# Machine-learning estimates for materials that may not exist

When BaY$_2$Sc$_2$Cd$_7$Pt [C2/m, No. 12] is calculated with ML-r²SCAN, the plasma frequency is 2.75 eV.
We ran ML-r²SCAN on V$_2$PdPt$_9$ [P4/mmm, No. 123] and found that its plasma frequency is 4.02 eV.
We ran ML-r²SCAN on CaGeSi [P4/nmm, No. 129] and found that its plasma frequency is 5.10 eV.
When La2NbCo3Cu8 [Cmmm] is calculated with ML-r²SCAN, the plasma frequency is 2.61 eV.
When Zn$_{10}$Sb$_9$As$_2$Pd$_3$ [I$\bar{4}$2m, No. 121] is calculated with ML-r²SCAN, the plasma frequency is 3.20 eV.
We ran ML-r²SCAN on YLuMgSi [P$\bar{1}$, No. 2] and found that its plasma frequency is 2.37 eV.
We ran ML-r2SCAN, from the Fermi surface on HfTiSn [P$\bar{6}$2m, No. 189] and found that its mean plasma frequency is 2.05 eV.
We ran ML-r²SCAN on Ba2GaIr3Sn4 [P-4m2] and found that its plasma frequency is 3.76 eV.
When K$_2$Pd$_2$Si [P1, No. 1] is calculated with ML-r²SCAN, the plasma energy in r2SCAN is 2.53 eV.
When MgPd$_6$Ni [P4/mmm, No. 123] is calculated with ML-r²SCAN, the plasma frequency is 4.80 eV.
When Ta$_{12}$AlCr$_2$Ga [P$\bar{4}$2m, No. 111] is calculated with ML-r²SCAN, the plasma frequency is 2.89 eV.
When MnPt$_7$Si$_2$ [I4/mmm, No. 139] is calculated with ML-r²SCAN, the plasma frequency is 4.59 eV.
When CaMg3In4 [P4/mmm] is calculated with ML-r²SCAN, the plasma frequency is 6.89 eV.
When SrMgPt$_2$In$_4$ [Pmmm, No. 47] is calculated with ML-r²SCAN, the plasma frequency is 4.53 eV.
When Nd$_4$SbTe$_3$ [I4/mmm, No. 139] is calculated with ML-r2SCAN+rVV10, the plasma frequency is 4.69 eV.
We ran ML-r2SCAN, from the Fermi surface on Au3Al [Pmmn] and found that its mean plasma frequency is 7.56 eV.
When MgTa$_2$Ru$_3$ [P4/mmm, No. 123] is calculated with ML-r²SCAN, the plasma frequency is 2.66 eV.
We ran ML-r²SCAN on Sn$_3$TeS$_2$ [P$\bar{3}$m1, No. 164] and found that its plasma frequency is 1.02 eV.
When In$_{15}$GaN$_{16}$ [P$\bar{4}$2m, No. 111] is calculated with ML-r2SCAN+rVV10, the plasma frequency is 1.18 eV.
When MnRuSi [F$\bar{4}$3m, No. 216] is calculated with ML-r²SCAN, the plasma frequency is 4.21 eV.
We ran ML-r²SCAN on Ba$_3$LaTi$_2$O$_9$ [P$\bar{3}$m1, No. 164] and found that its plasma frequency is 1.24 eV.
When Ca$_2$ScAu$_2$ [P4/mbm, No. 127] is calculated with ML-r²SCAN, the plasma frequency is 2.80 eV.
When Pd$_2$Rh$_3$Sc [P$\bar{3}$m1, No. 164] is calculated with ML-r²SCAN, the plasma frequency is 4.51 eV.
We ran ML-r²SCAN on LaCu$_6$Ge$_2$ [P4/mmm, No. 123] and found that its plasma frequency is 5.19 eV.